Crystal	Symmetry	Case	Method	Surface energy γ [J/m2]
VTiMgLiN$_4$	Pc, monoclinic	(12-1) slab	ML-r2SCAN	1.59